ML estimates (not simulated directly):

Formula	Method	Remark	Result
In0.1875Al0.25Ga0.5625As0.375P0.625/Hg0.3125Cd0.1875Mg0.5S0.3125Se0.6875 on GaAs(110)	ML-HSE06+SOC	this method failed a lab check	ΔEc (Hg0.3125Cd0.1875Mg0.5S0.3125Se0.6875 relative to In0.1875Al0.25Ga0.5625As0.375P0.625) -0.80 eV
In0.5Ga0.5P–In0.125Ga0.875As0.6875P0.3125 heterointerface on GaP(001)	ML-HSE06+SOC	this method failed a lab check	ΔEc (In0.125Ga0.875As0.6875P0.3125 relative to In0.5Ga0.5P) 0.05 eV
In0.5625Al0.4375As–In0.875Ga0.125As0.625P0.375 heterointerface on InAs0.5625P0.4375(001)	ML-HSE06+SOC	this method failed a lab check	ΔEc (In0.875Ga0.125As0.625P0.375 relative to In0.5625Al0.4375As) -0.39 eV
Zn0.25Cd0.75Se–GaSb heterointerface on InAs0.625P0.375(001)	ML-HSE06+SOC	this method failed a lab check	ΔEc (GaSb relative to Zn0.25Cd0.75Se) 0.68 eV
AlAs0.9375P0.0625/Al0.75Ga0.25As0.6875Sb0.3125 on InP(001)	ML-HSE06+SOC	this method failed a lab check	ΔEc (Al0.75Ga0.25As0.6875Sb0.3125 relative to AlAs0.9375P0.0625) 0.32 eV
GaAs0.3125Sb0.6875–AlAs heterointerface on GaAs(001)	ML-HSE06+SOC	this method failed a lab check	ΔEc (AlAs relative to GaAs0.3125Sb0.6875) -0.13 eV
In0.6875Ga0.3125P–GaAs heterointerface on AlAs0.6875P0.3125(001)	ML-HSE06+SOC	this method failed a lab check	ΔEc (GaAs relative to In0.6875Ga0.3125P) 0.05 eV
Ge–MgSe heterointerface on InP(001)	ML-HSE06+SOC	this method failed a lab check	ΔEc (MgSe relative to Ge) 0.76 eV
Al0.9375Ga0.0625N–In0.25Al0.75N heterointerface on GaN(0001)	ML-HSE06+SOC	this method failed a lab check	ΔEc (In0.25Al0.75N relative to Al0.9375Ga0.0625N) -1.19 eV
Si0.90625Ge0.0625Sn0.03125–Hg0.625Mg0.375S0.75Te0.25 heterointerface on GaAs(001)	ML-HSE06+SOC	this method failed a lab check	ΔEc (Hg0.625Mg0.375S0.75Te0.25 relative to Si0.90625Ge0.0625Sn0.03125) -0.28 eV
InAs0.75Sb0.25–In0.6875Ga0.3125As0.4375Sb0.5625 heterointerface on InAs0.125P0.875(110)	ML-HSE06+SOC	this method failed a lab check	ΔEc (In0.6875Ga0.3125As0.4375Sb0.5625 relative to InAs0.75Sb0.25) 0.30 eV
GaP–Al0.4375Ga0.5625N heterointerface on Al0.625Ga0.375N(0001)	ML-HSE06+SOC	this method failed a lab check	ΔEc (Al0.4375Ga0.5625N relative to GaP) 0.33 eV
GaAs0.5Sb0.5–Hg0.4375Cd0.5Mg0.0625Se heterointerface on GaSb(110)	ML-HSE06+SOC	this method failed a lab check	ΔEc (Hg0.4375Cd0.5Mg0.0625Se relative to GaAs0.5Sb0.5) -0.38 eV
ZnSe/In0.25Ga0.75P on In0.9375Ga0.0625As(110)	ML-HSE06+SOC	this method failed a lab check	ΔEc (In0.25Ga0.75P relative to ZnSe) -0.10 eV
InAs/Hg0.1875Cd0.8125S on In0.625Al0.375As(001)	ML-HSE06+SOC	this method failed a lab check	ΔEc (Hg0.1875Cd0.8125S relative to InAs) 0.12 eV
InAs0.0625P0.9375/In0.25Al0.75As on GaSb(001)	ML-HSE06+SOC	this method failed a lab check	ΔEc (In0.25Al0.75As relative to InAs0.0625P0.9375) 0.49 eV
InN/ZnO on ZnO(10−10)	ML-HSE06+SOC	this method failed a lab check	ΔEc (ZnO relative to InN) 0.88 eV
Si0.28125Ge0.71875/Si0.125Ge0.875 on GaP(001)	ML-HSE06+SOC	this method failed a lab check	ΔEc (Si0.125Ge0.875 relative to Si0.28125Ge0.71875) 0.01 eV
Zn0.3125Cd0.6875Se–Hg0.1875Mg0.8125Se heterointerface on Zn0.5Cd0.5Te(001)	ML-HSE06+SOC	this method failed a lab check	ΔEc (Hg0.1875Mg0.8125Se relative to Zn0.3125Cd0.6875Se) 0.43 eV
Si0.6875Ge0.3125–Si0.46875Ge0.46875Cu0.0625 heterointerface on Ge(001)	ML-HSE06+SOC	this method failed a lab check	ΔEc (Si0.46875Ge0.46875Cu0.0625 relative to Si0.6875Ge0.3125) 0.22 eV
AlAs0.0625Sb0.9375–Zn0.3125Mg0.6875Se heterointerface on GaAs0.3125Sb0.6875(001)	ML-HSE06+SOC	this method failed a lab check	ΔEc (Zn0.3125Mg0.6875Se relative to AlAs0.0625Sb0.9375) -0.36 eV
In0.5625Ga0.4375As–AlAs0.5625Sb0.4375 heterointerface on InP(110)	ML-HSE06+SOC	this method failed a lab check	ΔEc (AlAs0.5625Sb0.4375 relative to In0.5625Ga0.4375As) 0.86 eV
MgS0.375Se0.625–Hg0.375Mg0.625S0.8125Te0.1875 heterointerface on AlP0.6875Sb0.3125(001)	ML-HSE06+SOC	this method failed a lab check	ΔEc (Hg0.375Mg0.625S0.8125Te0.1875 relative to MgS0.375Se0.625) -1.14 eV
InAs0.875P0.125/Al0.625Ga0.375As0.375Sb0.625 on In0.3125Ga0.6875As0.9375P0.0625(001)	ML-HSE06+SOC	this method failed a lab check	ΔEc (Al0.625Ga0.375As0.375Sb0.625 relative to InAs0.875P0.125) 0.98 eV